Crystal  Space group  Method  Remark  Result
(112) H1 N1 Na4 surface  I41/a, tetragonal  ML-DFT-r2SCAN  -  ionisation energy 2.43 eV
rubidium manganese chloride Rb6MnCl8  Fm-3m, cubic  ML-r2SCAN+U+rVV10  -  electron band mass 0.52 m₀
(Ag,B)O_x-inserted amorphous SiO2/HfO2 (inserted cations: 75% Ag, 25% B)  -  ML-DFT-r2SCAN  a learned potential made the glass; this method failed a lab check; the HfO2 is largely crystalline  ΔV_th -0.871 V
barium strontium nickel telluride BaSrNiTe3  P-3c1, trigonal  ML-DFT-r2SCAN  -  G-modulus 16.6 GPa